* tetragonal AgCaCsBr2Cl2 [#107]: ML-r2SCAN+rVV10 electron band mass 0.42 m₀
* orthorhombic MgPoO3 [#62]: ML-hybrid DFT (HSE06) estimated band gap 4.13 eV